# Output of a DFT surrogate for known or invented materials (not calculations)

According to ML-r²SCAN, Ca2La7Cu2AsN9 (space group P-3m1) has a L* value of 58.0.

At the ML-r²SCAN level, Ca3Sc2Ti2Pd2Pt (space group P4mm) shows a L* value of 77.6.